# Predictions of a model fitted to DFT for known or invented materials

glassy (Ta2O5)0.5(B2O3)0.254(GeO2)0.246 by ML-r2SCAN with HSE06's shift (remark: a learned potential made the glass; this method failed a lab check) → n (λ = 633 nm) 1.905